Machine-learning estimates, not calculations

[ML-r2SCAN+rVV10] trigonal PtSe2(0001) with an orthorhombic NiSi(001) overlayer: work of separation = 1.06 J/m²
[ML-r2SCAN+rVV10] antiperovskite Sr3BiN(110) with a hexagonal Ti(0001) overlayer (remark: this method failed a lab check: work of separation): work of separation = 1.19 J/m²
[ML-r2SCAN+rVV10] rock-salt MgO(100) with a hexagonal WC(10-11) overlayer (remark: this method failed a lab check: work of separation): work of separation = 0.95 J/m²
[ML-r2SCAN+rVV10] P63/mmc Hf2S(0001) on P-1 Mg2V2O7(001) (remark: this method failed a lab check: work of separation): work of separation = 3.13 J/m²
[ML-r2SCAN+rVV10] cubic PbSe(110) with an α-Ga(111) overlayer (remark: this method failed a lab check: work of separation): work of separation = 0.93 J/m²
[ML-r2SCAN+rVV10] cubic BP(100) with a rhombohedral Bi3Se4(0001) overlayer (remark: this method failed a lab check: work of separation): work of separation = 1.08 J/m²
[ML-r2SCAN+rVV10] cubic AlAs(110) with a hexagonal Sc5Si3(10-10) overlayer (remark: this method failed a lab check: work of separation): work of separation = 2.09 J/m²
[ML-r2SCAN+rVV10] P63/mmc Ta2GaC(0001) on Fm-3m SrSe(100) (remark: this method failed a lab check: work of separation): work of separation = 1.2 J/m²
[ML-r2SCAN+rVV10] orthorhombic CsS(010) with a chalcopyrite MgGeP2(101) overlayer: work of separation = 0.69 J/m²
[ML-r2SCAN+rVV10] hexagonal Cd(0001) with a tetragonal TiAl(110) overlayer: work of separation = 1.79 J/m²
[ML-r2SCAN+rVV10] orthorhombic BaPd(010) with a δ-Ni2Si(001) overlayer: work of separation = 1.62 J/m²
[ML-r2SCAN+rVV10] Cmcm LaRh(001) on Pmmn Ag3Sn(100): work of separation = 1.94 J/m²
[ML-r2SCAN+rVV10] cubic ScAl3(111) with a hexagonal MoN(11-20) overlayer: work of separation = 3.56 J/m²
[ML-r2SCAN+rVV10] film of Ru(0001) on B-terminated AlB2(0001) (remark: this method has passed no lab check, and failed one on pairs that react): work of separation = 4.25 J/m²
[ML-r2SCAN+rVV10] fcc Cu(110) with a cubic ScSe(100) overlayer: work of separation = 1.55 J/m²
[ML-r2SCAN+rVV10] tetragonal Rb2CaH4(001) with an orthorhombic RuSb2(110) overlayer: work of separation = 0.47 J/m²